Task: estimate the ML-r²SCAN result for V on AlN(000-1).
Answer: interface energy per unit area 2.07 J m⁻²

Q: What does ML-r2SCAN+rVV10 with HSE06 band edges give for CuAl2(101) on top of K2S(111) (remark: this method failed a lab check)?
A: The n-SBH is 1.64 eV.

Q: What does ML-r²SCAN give for Li4Zr3S8 (P4_132)?
A: The hole effective mass is 1.38 m_0.

Task: estimate the ML-r²SCAN result for KRb3Ge8O18 (P1) (300 K).
Answer: monoisotopic lattice thermal conductivity 0.87 W/m-K

Q: What does ML-DD-r2SCANH with spin-orbit coupling give for Sr3Y(BO3)3 (R-3)?
A: The predicted Eg is 8.28 eV.

Q: What does ML-r2SCAN+rVV10 give for K3NbTeS3 (Pnma)?
A: The ΔHf is -1.34 eV/atom.

Task: estimate the ML-r²SCAN result for a (010)-oriented surface of Mg14AlSi (Amm2).
Answer: r²SCAN adsorption energy of F -2.35 eV

Q: What does ML-r²SCAN give for a Sr3Ta gate electrode on a-Al2O3 (remark: a learned potential made the glass; this method failed a lab check)?
A: The effective workfunction Φ_eff is 3.27 eV.

Q: What does ML-r2SCAN+rVV10 give for Mg2Sn(111) on top of YF3(010) (remark: this method failed a lab check)?
A: The ideal work of separation is 0.46 J m⁻².

Task: estimate the ML-HSE result for Ag2B2SeS3 (C2).
Answer: clamped-ion dielectric permittivity ε(∞) 6.86

Q: What does ML-r²SCAN give for the (11-23) surface of YCuSb (R3m)?
A: The specific surface energy is 1.12 J m⁻².

Q: What does ML-r2SCAN+rVV10 give for a (110)-oriented surface of K3Na3Pd10Se10 (Pmn2_1)?
A: The work function is 4.11 eV.